Estimates, from a fitted model

Columns: ML-estimated bulk modulus [GPa]; ML-estimated Debye temperature Θ_D [K]; ML-estimated thermal conductivity κ [W/(cm K)]; ML-estimated melting point T_m [kelvin]
TiZrTaHf = 103 180 0.167 1768
Ti0.17W0.83B = 336 610 0.380 3034
YbH3 = 56 350 0.052 997
SiMo2O8 = 39.5 410 0.0451 1019
Lu0.97Sb0.03S1.85 = 81 270 0.0197 1805
CoGa2SO6 = 66 390 0.0261 1200
AsRe2 (#194) = 265 380 0.178 2136
NiPtSb = 166 250 0.214 1367
NaEuNi4P4 = 98 330 0.170 1427
Ba1.7Ca0.3P2O7 = 62 370 0.0154 1554
Sr0.88Fe0.12O = 99 400 0.0212 1931
Nb0.1P0.9B2 (#191) = 149 850 0.359 2064
Ir0.36Os0.64 = 383 450 0.79 2962
Ru4C = 318 450 0.212 1947
Ba2AsI (#166) = 25.3 160 0.0127 1551
PbLaO2F = 69 250 0.0181 1587
TiSiO4 = 173 730 0.061 1677
TaO5 = 32.8 240 0.0351 786
NaMgCl3 = 29.4 300 0.0165 781
Pt2DySi2 = 169 250 0.217 1980
EuRu0.12Ir2.88B0.48 = 214 230 0.083 2024
Sr2C = 32.3 220 0.0331 1371
MoSnFe2MnO7 = 137 420 0.0287 1488
HInCr4Se8 = 66 240 0.0187 1260
AlTe = 27.9 200 0.079 1198
Ti2Er2S7 = 82 320 0.0094 1535
Er2TeO2 = 90 270 0.0407 2202
Pr0.2Tm0.8 = 42.1 180 0.093 1493
V2W6.9Nb0.1 = 281 370 1.11 2932
PtSc6SiC4 = 146 550 0.120 2366
GeO (#166) = 36.8 390 0.077 1039
SnGdCo = 91 280 0.0239 1548